Estimated by a model fitted to DFT

[ML-predicted r2SCAN+rVV10] cubic ScPtSb(110) grown on tetragonal CuAlSe2(110): work of separation = 0.99 J/m²
[ML-predicted r2SCAN+rVV10] P63mc BeO(11-20) on F-43m HoNiSb(110): work of separation = 0.74 J/m²
[ML-predicted r2SCAN+rVV10] Tl(0001) on matlockite-type LaOBr(001) (remark: this method failed a lab check: a work of adhesion's change between two substrates): work of separation = 0.33 J/m²
[ML-predicted r2SCAN+rVV10] orthorhombic Ca2Si(001) grown on cubic LiBr(100): work of separation = 0.55 J/m²
[ML-predicted r2SCAN+rVV10] tetragonal ZrAl3(001) grown on hexagonal Ru(10-11): work of separation = 4.98 J/m²
[ML-predicted r2SCAN+rVV10] hexagonal YB2(10-11) grown on cubic LaNi2(111): work of separation = 2.29 J/m²
[ML-predicted r2SCAN+rVV10] Fd-3m YIr2(111) on I4/mmm MoSi2(110): work of separation = 3.73 J/m²
[ML-predicted r2SCAN+rVV10] cubic V3Sb(110) grown on bixbyite Lu2O3(110) (remark: this method failed a lab check: work of separation): work of separation = 2.39 J/m²
[ML-predicted r2SCAN+rVV10] rhombohedral LiPb(01-12) grown on rhombohedral AlF3(01-12) (remark: this method failed a lab check: work of separation): work of separation = 0.68 J/m²
[ML-predicted r2SCAN+rVV10] hexagonal Re(10-11) grown on orthorhombic Y3TaO7(110) (remark: this method failed a lab check: work of separation): work of separation = 2.03 J/m²
[ML-predicted r2SCAN+rVV10] cubic LaPt2(100) grown on orthorhombic CoGe2(111): work of separation = 2.57 J/m²
[ML-predicted r2SCAN+rVV10] Fm-3m LaBi(100) on Cmcm TaB(111): work of separation = 2.03 J/m²
[ML-predicted r2SCAN+rVV10] Nowotny–Juza LiZnN(110) grown on orthorhombic inverse perovskite Sr3SiO(100): work of separation = 1.26 J/m²
[ML-predicted r2SCAN+rVV10] Pm-3m TaIr3(100) on Fd-3m LuRh2(100): work of separation = 5.21 J/m²
[ML-predicted r2SCAN+rVV10] Fm-3m RbF(100) on Fm-3m SrF2(110): work of separation = 0.69 J/m²
[ML-predicted r2SCAN+rVV10] rhombohedral MgPSe3(0001) grown on orthorhombic PbO(100): work of separation = 0.22 J/m²
[ML-predicted r2SCAN+rVV10] MAX-phase V2GaC(0001) grown on tetragonal CuBSe2(110) (remark: this method failed a lab check: work of separation): work of separation = 2.77 J/m²
[ML-predicted r2SCAN+rVV10] hexagonal Mo2GaC(0001) grown on orthorhombic CaSnO3(001) (remark: this method failed a lab check: work of separation): work of separation = 3.26 J/m²
[ML-predicted r2SCAN+rVV10] F-43m GaP(110) on Fm-3m Cs2PbCl6(110): work of separation = 0.51 J/m²
[ML-predicted r2SCAN+rVV10] P-3m1 Ba5Ta4O15(0001) on I-42d SiO2(101): work of separation = 0.34 J/m²
[ML-predicted r2SCAN+rVV10] tetragonal Cr5B3(112) grown on 6H SiC(10-10) (remark: this method failed a lab check: work of separation): work of separation = 3.71 J/m²
[ML-predicted r2SCAN+rVV10] rhombohedral Al2O3(01-12) grown on cubic SrF2(111): work of separation = 1.4 J/m²
[ML-predicted r2SCAN+rVV10] cubic NiAl(110) grown on tetragonal Hf3Te2(001): work of separation = 0.5 J/m²
[ML-predicted r2SCAN+rVV10] Fm-3m BaF2(111) on P-3m1 MgI2(0001): work of separation = 0.25 J/m²